Estimates from a network trained on simulations for materials that may not exist (not calculations)

1. CF₃ORb (P2₁/c, no. 14), single C ↔ O site swap, charge: 0: ML-DFT-r2SCAN site-exchange energy for two neighboring atoms 6.37 eV
2. a-Si₁₆.₉Ta₁₄.₇Y₄.₃O₃₈.₅N₂₅.₇: ML-DFT-r2SCAN (remark: a learned potential made the glass) ΔEf -2.19 eV atom⁻¹
3. Hf3NiIn2N (Fd-3m), neutral In vacancy, In-rich: ML-DFT-r2SCAN ΔEf 1.68 eV
4. Ba₃Cu₂Zn₇ (R-3m, no. 166): ML-DFT-r2SCAN incompressibility 46.3 GPa
5. Fe₃Sb₄V (P4/mmm, no. 123): ML-DFT-r2SCAN incompressibility 66 GPa
6. Sc2Ag2US6 (R-3m): ML-DFT-r2SCAN conduction-band effective mass 5.0 m_0
7. 1L-GeSe/Zr(0001): ML-r²SCAN+rVV10 with HSE06 band edges (remark: this method failed a lab check) Schottky barrier height for electrons 1.13 eV
8. FeO₃Y (P6₃/mmc, no. 194): ML-r²SCAN+U and HSE06 εs 20.4
9. Co₄Si₃Zn (R3, no. 146): ML-DFT-r2SCAN predicted bandgap energy 0.00 eV
10. B₂Cl₈KNa (R-3, no. 148): ML-r²SCAN+rVV10 conduction-band effective mass 0.98 m_0
11. Ga₂Ni₁₃ (P-1, no. 2), (03-1) surface plane: ML-DFT-r2SCAN work function Φ 4.88 eV
12. amorphous Sn57S43 oxide: ML-r²SCAN+rVV10 (remark: a learned potential made the glass) energy of formation -1.74 eV atom⁻¹
13. interface of LaScO₃ with PbHf₀.₇₅Sn₀.₂₅O₃ grown on GdScO₃(001): an ML model of a dielectric-dependent hybrid+SOC (remark: this method failed a lab check) valence band offset of the first layer with respect to the second layer -0.61 eV
14. Cu₄RuTe₂ (P-3m1, no. 164): ML-DFT-PBEsol predicted bandgap energy 0.00 eV
15. ZrAs contact on SiGe(100): ML-DFT-r2SCAN interfacial energy 1.03 J m-2
16. AlNOZn (Pmc2₁, no. 26), C at the N position: ML-DD-RSH-CAM (remark: further charges may be stable) (0/+1) donor level above the valence band 1.34 eV
17. amorphous SiO2/HfO2 with an oxide layer of 50% Tb and 50% W: ML-DFT-r2SCAN (remark: a learned potential made the glass; this method failed a lab check; the HfO2 is largely crystalline) Vth shift -0.229 V
18. amorphous silver-germanium (13 at.% Ag and 87 at.% Ge): ML-r²SCAN+rVV10 (remark: a learned potential made the glass) dens. 5.90 g/cm³
19. Ge₂Ir₃Mg₃Pt (P-62m, no. 189): ML-DFT-r2SCAN shear modulus of elasticity 75 GPa
20. amorphous Al52As33Ta12Y3 oxide: an ML model of a learned potential dens. 3.95 g/cm³
21. Pd(111) on MgO(110) (rock salt structure): ML-r²SCAN+rVV10 with HSE06 band edges Schottky barrier height for electrons 3.62 eV
22. interface of K₀.₅Na₀.₅Ta₀.₂₅Nb₀.₇₅O₃ with SrGeO₃ grown on SrTiO₃(001): an ML model of a dielectric-dependent hybrid+SOC (remark: this method failed a lab check) conduction band offset of the second layer with respect to the first layer -0.91 eV
23. AgIrTi₄ (P4/mmm, no. 123), (112) surface plane: ML-DFT-r2SCAN work function Φ 4.01 eV
24. P4/nmm LaSF(101) on R-3m B6As(0001): ML-r²SCAN+rVV10 (remark: this method failed a lab check) work of separation W_sep 1.82 J m-2
25. BaMgSi2S6 (Imm2): ML-r²SCAN+rVV10 incompressibility 37.6 GPa
26. amorphous Si45Y44Sr11 oxynitride with 30% N: ML-DFT-r2SCAN (remark: a learned potential made the glass) ΔEf -2.78 eV atom⁻¹
27. YLuO3/LaScO3 on PrScO3(001): an ML model of a dielectric-dependent hybrid+SOC (remark: this method failed a lab check) valence band offset of the first layer with respect to the second layer 0.41 eV
28. VFe2Pt8 (C2/m), Pt and V on each other's sites, charge: 0: ML-DFT-r2SCAN site-exchange energy for two neighboring atoms 0.35 eV
29. Ag₈AlMg₂Zn₃ (Cmmm, no. 65): ML-DFT-r2SCAN incompressibility 94 GPa
30. Mo₆S₂Se₆Tl (R-3, no. 148): ML-GW (G₀W₀@HSE06) predicted bandgap energy 0.24 eV
31. amorphous iron-boron-phosphorus (60 at.% Fe, 21 at.% B and 19 at.% P): ML-DFT-r2SCAN (remark: a learned potential made the glass) energy of formation -0.08 eV atom⁻¹
32. FrLiCuICl2 (P21/m), (100) surface: ML-r²SCAN+rVV10 ionisation energy 3.98 eV